Neural-network predictions for known or invented materials

With ML-r2SCAN+rVV10 shifted to the HSE06 gap, we obtain for C6H7CdI2NS [P-1] an E_onset (direct absorption, α = 1/μm) of 3.85 eV.

With ML-r2SCAN+rVV10, we obtain for Cs3Rb9Ag12Sb8 [R-3m] (at 300 K) a Wigner coherence term as a percentage of total κL of 29.5.

With ML-DFT (r2SCAN), we obtain for MgAuScO3 [R3m] a bandgap calculated with spin–orbit coupling (SOC) of 2.26 eV.

With ML-DFT (r2SCAN), we obtain for Y6Fe3Co14Pt [C2] an intensity reflection coefficient at 650 nm of 59.7 %.